Estimates, from a fitted model

Columns: ML-estimated atomic volume Ω [Å³]; ML-estimated thermal conductivity κ [W/mK]; ML-estimated highest phonon frequency [THz]
As<sub>2</sub>Br<sub>2</sub>CH<sub>10</sub>Na<sub>3</sub>O<sub>11</sub> is 12.1, 1.01, 87.2
MoO<sub>6</sub>Sr<sub>2</sub>Yb (P2<sub>1</sub>/c, monoclinic) is 13.5, 2.39, 23.6
Bi<sub>2</sub>Cl<sub>8</sub>Pt<sub>7</sub> is 23, 3.08, 10.1
Ag2HgH2Cl4O is 19.0, 0.378, 49.9
CsSmGeS4 is 28, 0.95, 12.7
In<sub>3</sub>K is 31, 4.81, 4.89
Cs2Ca2Cr2O11Cl2 is 18.5, 1.52, 31.6
Rb2AlBi5O11 is 17.3, 0.89, 23.6